README: all listed values are machine-learned estimates of what the stated method would give and should not be cited as calculations or measurements. Some random noise has been added.

Question: For Ni on the Ge sublattice and an interstitial Pt atom on neighbouring sites in SiGe, ordered as zinc blende (the real alloy is random), what is the binding energy (separated minus paired, all defects neutral) in ML-estimated HSE06? Answer: 1.70 eV.
In the ML-estimated HSE06 description of a single vanadium atom replacing Ge adjacent to H occupying one Ge site in SiGe, ordered as zinc blende (the real alloy is random), the neutral-pair binding energy (positive when the pair is more stable than its separate neutral parts) is 2.0 eV.
Turning to Ni at a site normally held by Cu immediately neighbouring an empty O lattice site in cuprite Cu2O, the ML-estimated HSE06 neutral binding energy (referenced to the two isolated neutral defects, positive if pairing is favoured) amounts to 0.7 eV.
Using ML-estimated r2SCAN+rVV10, we find that the interfacial work of separation for Bi(0001) on rutile-type SiO2(110) with S at an areal density of 11.9 nm^-2 trapped beneath the film (remark: this method failed a lab check: a work of adhesion's change between two substrates) is about 0.2 J/m².
ML-estimated r2SCAN+rVV10 predicts the film-substrate work of separation (including relaxation, with the impurity remaining on the surface where it is more stable) for Au(111) on Si-ended La2SiO5(010) (X1 oxyorthosilicate structure) with 1 ML of Al where the two meet (remark: this method failed a lab check: a work of adhesion's change between two substrates) to be 1.14 J/m2.
ML-estimated HSE06 pair binding energy (energy of the isolated neutral defects minus that of the neutral pair) for a pair of adjacent defects in SiGe, ordered as zinc blende (the real alloy is random) comprising Se occupying one Ge site and one Na atom in place of a host Si atom: about 3.17 eV.
Density functional theory with ML-estimated r2SCAN+rVV10 puts the impurity-modified work of separation for the Au(111)/BaO-ended BaZrO3(001) (cubic perovskite structure) interface after the addition of a sheet density of 8.0e14 F atoms per cm² (remark: this method failed a lab check: a work of adhesion's change between two substrates) at 0.7 J/m2.
For the pairwise binding energy for a defect pair in bulk 2H-MoS2 with a single As atom replacing Mo next to one Bi atom in place of a host S atom (remark: all defects neutral), the ML-estimated HSE06 value is about 0.9 eV.
